Estimates, from a fitted model

# ML-estimated lattice thermal conductivity [W m⁻¹ K⁻¹]; ML-estimated atomic volume [Å³]
Yb0.94Fe4P9.0525Sb3.0175 = 4.6 15.72
BaY2In2Se4S3 = 1.5 26.4
CeZn6Sb12Mo5 = 2.1 21.9
Li6Tl2Gd3 intermetallic = 2.2 22.7
Dy2Zn3Si3As8 = 3.5 21.9
RuGe0.7Sn2Se0.3 = 1.6 20.0
Mn3Os intermetallic = 10 12.99
GeSbSe3 (R-3) = 1.1 26.7
Se0.99S0.01 = 1.6 27.6
cadmium copper phosphide CdCuP = 1.6 16.83
Gd0.8366Tb0.0534Fe4Sb12.02 = 1.4 22.3
Tm6CdTe2 = 2.1 27.3
Li8Si2Sb = 1.5 16.52
iron indium telluride FeIn2Te = 1.5 22.8
nickel palladium antimonide NiPdSb6 = 2.1 23.9
Er2SbS = 5.8 24.8
Mg3Cu6Ge4Te13 = 2.6 27.7
niobium cobalt germanide NbCoGe = 14 14.12
Na2Ge3As3 = 2.0 24.0
rubidium erbium lead selenide Rb3Er3Pb2Se8 = 1.2 30.3
EuPb2 intermetallic = 1.4 30.6
CoSbSeO = 3.4 18.11
Na3H3Pt2S5 = 1.6 18.41
lithium cadmium indium sulfide LiCdInS3 = 4.9 23.4
SmAuEr2 (Pnma) = 2.1 27.4
cerium iron vanadium antimonide Ce0.91Fe3.8V0.2Sb11.97 = 1.4 22.2
InSb0.93Bi0.07 = 4.5 34.3
Ba0.1Sr0.9Cu2Te2 = 0.8 24.9
FeAs0.2Sb0.8 = 2.9 16.67
copper silver indium telluride Cu0.92Ag0.08InTe2 = 3.2 29.8
AgGa0.75Al0.25Se2 = 0.58 24.2
gallium germanide GaGe2 = 4.7 20.7